Approximate values from a learned model for possibly hypothetical materials (not calculations).

Calculations on the (01-18) surface of AlInPN (R3m) with ML-r2SCAN+rVV10 yield a surface energy per unit area of 1.02 J/m2.